# ML estimates for materials that may not exist (not first-principles results)

ML-r²SCAN with hybrid band edges predicts that amorphous Si0.9Lu0.1O1.95 on GaN (remark: a learned potential made the glass; this method failed a lab check) has an electron barrier of 3.8 eV.

ML-r²SCAN with hybrid band edges gives the amorphous Ti0.9Ga0.1O1.95–Ge interface (remark: a learned potential made the glass; this method failed a lab check) an electron barrier of 1.1 eV.

ML-r²SCAN with hybrid band edges predicts that the amorphous Y0.6Zr0.4O1.7–Ge interface (remark: a learned potential made the glass; this method failed a lab check) has an electron barrier of 2.5 eV.

ML-r²SCAN with hybrid band edges gives amorphous Al0.8Si0.2O1.37N0.15 on monolayer WSe2 (remark: a learned potential made the glass; this method failed a lab check) an electron barrier of 1.4 eV.

ML-r²SCAN with hybrid band edges predicts that the amorphous Nd2B2Se5–Si interface (remark: a learned potential made the glass; this method failed a lab check; 4f levels left out) has an electron barrier of 1.4 eV.

ML-r²SCAN with hybrid band edges gives amorphous Al0.8Zr0.2O1.37N0.15 on GaN (remark: a learned potential made the glass; this method failed a lab check) an electron barrier of 2.1 eV.

ML-r²SCAN with hybrid band edges predicts that the amorphous Ho2Si2O7–MoTe2 monolayer interface (remark: a learned potential made the glass; this method failed a lab check; 4f levels left out) has an electron barrier of 2.3 eV.

ML-r²SCAN with hybrid band edges gives the amorphous Al0.8N0.2O1.7–GaN interface (remark: a learned potential made the glass; this method failed a lab check) an electron barrier of 2.7 eV.